# Estimates from a network trained on simulations for real and hypothetical materials (not simulated directly)

Q: What does ML-r2SCAN with HSE06 band edges give for the Ba_K defect in potassium orthostannate (P-1, triclinic) (in the growth that favours it most) (remark: further charges may be stable)?
A: The energy of defect formation with the Fermi level at the gap centre is -0.69 eV.

Q: What does ML-r2SCAN+rVV10 with HSE06 band edges give for the ZrO2(110) [Fm-3m]/CuScO2(11-22) [P63/mmc] heterointerface, coincidence cell 2?
A: The valence band offset ΔE_v (positive if lower in CuScO2) is -1.86 eV.

Task: estimate the ML-HSE06 with spin–orbit coupling result for In0.75Ga0.25Sb/Cd0.5625Mg0.4375Te on In0.625Al0.375As(001) (remark: this method failed a lab check).
Answer: valence band offset ΔE_v (positive if lower in Cd0.5625Mg0.4375Te) 1.13 eV

Q: What does ML-r²SCAN give for CoLa on top of HfSiO4 (remark: a learned potential made the glass; this method failed a lab check)?
A: The effective workfunction Φ_eff is 3.65 eV.

Q: What does ML-r2SCAN+rVV10 give for Hf2Tl3CO7 (P21/c, monoclinic)?
A: The predicted band gap E_g is 1.90 eV.

Q: What does ML-r²SCAN give for the (211) surface of CdInAlGeP4 (I-4)?
A: The γ_surf is 0.89 J/m^2.

Task: estimate the ML-r2SCAN+rVV10 result for NiGe(101) [Pnma] with a RhTe(10-11) [P63/mmc] overlayer, coincidence cell 4 (remark: this method failed a lab check).
Answer: ideal work of separation 2.05 J/m^2

Task: estimate the ML-HSE06 with spin–orbit coupling result for In0.1875Al0.8125N/In0.375Al0.625N on GaN(10−10) (remark: this method failed a lab check).
Answer: conduction band offset ΔE_c (positive if lower in In0.1875Al0.8125N) -0.62 eV